A fitted model's guesses for materials that may not exist.

Task: estimate the ML-r2SCAN result for a Ca2ZnAl2(112) slab (Immm).
Answer: work function φ 3.36 eV

Task: estimate the ML-r2SCAN result for the (121) surface of CaGa6Al2 (Immm).
Answer: work function φ 4.05 eV

Task: estimate the ML-r2SCAN result for an Y7ZrW4O16(0001) slab (R-3m).
Answer: work function φ 3.59 eV

Q: What does ML-PBEsol give for a HfFe3Co4(211) slab (Im-3m)?
A: The work function φ is 4.21 eV.

Q: What does ML-r2SCAN give for a Zr3CoIn(201) slab (C2/m)?
A: The work function φ is 3.85 eV.

Q: What does ML-r2SCAN give for the (001) surface of VCo2Pt6 (C2/m)?
A: The work function φ is 5.13 eV.

Q: What does ML-r2SCAN give for a ScZr2O5(112) slab (C2/c)?
A: The work function φ is 3.18 eV.

Task: estimate the ML-r2SCAN result for a Ti4N3(010) slab (Cmmm).
Answer: work function φ 3.10 eV